Surrogate-model predictions

Crystal  Symmetry  Case  Functional  Remark  Result
monoclinic zirconia  P2₁/c  vacancy–tellurium defect pair (Vac_O–Te_O)  surrogate HSE06  -  Eb ((Te_O-Vac_O) (q = +8) from Te_O (q = +6) + Vac_O (q = +2), > 0 is attractive) -1.09 eV
bixbyite scandium oxide  -  interstitial bromine diffusion, singly negative  estimated r2SCAN  -  migration barrier 1.6 eV
β-gallium oxide  -  molybdenum–fluorine defect pair (Mo_Ga–F_O)  estimated HSE06  -  Eb (neutral defects, > 0 is attractive) 0.07 eV
β-silicon nitride  -  germanium–barium defect pair (Ge_Si–Ba_Si)  ML-estimated HSE06  -  Eb ((Ba_Si-Ge_Si) (q = -1) from Ba_Si (q = -1) + Ge_Si (q = 0), > 0 is attractive) 0.19 eV
diamond cubic Si  Fd-3m  Ni on Si's site next to Sb on Si's site  surrogate HSE06  -  Eb (EF at the CBM, > 0 is attractive) 0.7 eV
4H-silicon carbide  -  vacancy–gallium defect pair (Vac_C–Ga_C)  estimated HSE06  -  Eb (neutral defects, > 0 is attractive) 2.42 eV
alpha-quartz silica  -  fluorine–lutetium defect pair (Fᵢ–Lu_Si)  ML-HSE06  -  Eb (EF at midgap, > 0 is attractive) -0.22 eV
sphalerite-type cadmium telluride  -  magnesium–carbon defect pair (Mg_Cd–C_Te)  surrogate HSE06  -  Eb (neutral defects, > 0 is attractive) 0.32 eV
GaP  F-43m  La migration by the interstitial mechanism, zinc-blende, charge +3  ML-estimated HSE06  -  migration barrier 1.47 eV
diamond-cubic germanium  -  vacancy–zinc defect pair (Vac_Ge–Zn_Ge)  ML-HSE06  -  Eb (EF at the VBM, > 0 is attractive) 1.34 eV
sinoite (disilicon dinitride oxide)  -  vacancy–oxygen defect pair (Vac_Si–O_Si)  ML-predicted HSE06  shallow levels aren't counted  (-1/-2) CTL below the CBM 3.63 eV
wurtzite zinc oxide  -  calcium–carbon defect pair (Ca_Zn–C_O)  ML-estimated HSE06  -  Eb (EF at midgap, > 0 is attractive) -0.28 eV